calcium metagermanate in R-3, rhombohedral, (10-14)-oriented surface by ML-r2SCAN -> valence band maximum below the vacuum level 6.26 eV